Estimated by a model fitted to DFT

Q: What does ML-predicted r2SCAN meta-GGA give for B migration by the interstitial mechanism in GeO2 [P3121] (α-quartz, charge +3)?
A: The migration barrier is 0.79 eV.

Task: estimate the ML-HSE06 hybrid DFT result for Be on In's site next to Ga on In's site in bixbyite In2O3 [Ia-3].
Answer: binding energy E_b for n-type limit, E_F = E_c (isolated defects minus complex) -0.01 eV

Q: What does surrogate HSE06 hybrid DFT give for C migration by the interstitial mechanism in HfO2 [P21/c] (monoclinic, charge 0)?
A: The migration barrier is 2.3 eV.

Task: estimate the ML-predicted HSE06 hybrid DFT result for Ga_O-Cuᵢ in rutile TiO₂ [P4₂/mnm, #136].
Answer: binding energy E_b for Fermi level at the host's own trapped hole's level (isolated defects minus complex) -0.36 eV

Task: estimate the surrogate HSE06 hybrid DFT result for Y_Ga-Cᵢ in GaN.
Answer: binding energy E_b for neutral pair from neutral constituents (isolated defects minus complex) 0.39 eV

Task: estimate the ML-estimated HSE06 hybrid DFT result for Be on Ce's site next to I on O's site in ceria (CeO2) [Fm-3m] (remark: shallow levels aren't counted).
Answer: E_c − ε(5+/3+) 2.99 eV

Task: estimate the ML-estimated HSE06 hybrid DFT result for Zr_Ga-Liᵢ in GaAs.
Answer: binding energy E_b for neutral pair from neutral constituents (isolated defects minus complex) 0.01 eV

Task: estimate the ML-predicted r2SCAN meta-GGA result for interstitial indium (Inᵢ) diffusion in 3C-SiC [F4̄3m, #216] (triply positive).
Answer: migration barrier 3.28 eV

Q: What does surrogate HSE06 hybrid DFT give for B_Al-La_Al in AlN (remark: shallow levels aren't counted)?
A: The ε(+/0) − E_v is 0.93 eV.

Q: What does surrogate HSE06 hybrid DFT give for Sc_Hf-W_Hf in HfZrO₄ [Pc, #7] (an ordered alloy)?
A: The binding energy E_b for neutral pair from neutral constituents (isolated defects minus complex) is 2.97 eV.

Q: What does ML-estimated HSE06 hybrid DFT give for Ag on Al's site next to C on O's site in rhombohedral LaAlO3 [R-3c]?
A: The binding energy E_b for Ag_Al²⁻ + C_O²⁺ -> (Ag_Al–C_O)⁰ (isolated defects minus complex) is 1.78 eV.

Task: estimate the surrogate HSE06 hybrid DFT result for Cd_In-Lu_In in InGaZnO₄ [P2/m, #10] (an ordered alloy).
Answer: binding energy E_b for neutral pair from neutral constituents (isolated defects minus complex) 0.11 eV

Task: estimate the ML-HSE06 hybrid DFT result for Ba on Zr's site next to Y on Zr's site in monoclinic ZrO2 [P21/c].
Answer: binding energy E_b for Ba_Zr²⁻ + Y_Zr⁻ -> (Ba_Zr–Y_Zr)³⁻ (isolated defects minus complex) -0.25 eV

Task: estimate the ML-HSE06 hybrid DFT result for N_O-Nᵢ in rutile SnO₂ [P4₂/mnm, #136].
Answer: binding energy E_b for p-type limit, E_F = E_v (isolated defects minus complex) -1.15 eV

Task: estimate the surrogate HSE06 hybrid DFT result for Si_O-Hᵢ in beta-Ga₂O₃.
Answer: binding energy E_b for neutral pair from neutral constituents (isolated defects minus complex) 1.49 eV

Task: estimate the ML-estimated HSE06 hybrid DFT result for Ba_Be-Mg_Be in wurtzite BeO [P6₃mc, #186].
Answer: binding energy E_b for Ba_Be²⁺ + Mg_Be⁰ -> (Ba_Be–Mg_Be)²⁺ (isolated defects minus complex) 0.55 eV

Q: What does ML-HSE06 hybrid DFT give for Crᵢ-Mnᵢ in Si?
A: The binding energy E_b for neutral pair from neutral constituents (isolated defects minus complex) is 0.93 eV.

Q: What does estimated HSE06 hybrid DFT give for Zn_Ge-Zn_Ge in Ge (remark: shallow levels aren't counted)?
A: The ε(-/2-) − E_v is 0.15 eV.

Task: estimate the ML-r2SCAN meta-GGA result for interstitial niobium (Nbᵢ) diffusion in ordered zincblende InGaAs₂ [P4̄m2, #115] (doubly positive).
Answer: migration barrier 1.16 eV

Q: What does estimated HSE06 hybrid DFT give for V_O-Cᵢ in corundum (Al₂O₃)?
A: The binding energy E_b for V_O⁺ + Cᵢ⁰ -> (V_O–Cᵢ)⁺ (isolated defects minus complex) is 2.97 eV.

Q: What does ML-HSE06 hybrid DFT give for a defect pair of a silver atom occupying a gallium lattice site and interstitial vanadium in GaSb?
A: The binding energy E_b for Ag_Ga⁻ + vanadiumᵢ⁺ -> (Ag_Ga–vanadiumᵢ)⁰ (isolated defects minus complex) is 0.57 eV.

Q: What does estimated HSE06 hybrid DFT give for C_O-Nᵢ in ZnO?
A: The binding energy E_b for C_O⁰ + Nᵢ⁺ -> (C_O–Nᵢ)⁺ (isolated defects minus complex) is 2.31 eV.

Q: What does ML-HSE06 hybrid DFT give for Crᵢ-Naᵢ in α-quartz SiO₂?
A: The binding energy E_b for n-type limit, E_F = E_c (isolated defects minus complex) is 0.65 eV.

Q: What does estimated HSE06 hybrid DFT give for Re_B-V_B in c-BN (remark: shallow levels aren't counted)?
A: The E_c − ε(+/0) is 3.99 eV.